Estimated by a model fitted to DFT

Formula  Symmetry  System  Theory  Result
4H-SiC  P63mc  nearest-neighbor pair of substitutional F on the C sublattice and Co in place of one Si atom  estimated HSE06  complex binding energy for total charge -2 2.1 eV
bixbyite In2O3  -  first-neighbour pair formed by substitutional C on the O site and a single S atom replacing O  estimated HSE06  neutral complex dissociation energy 0.86 eV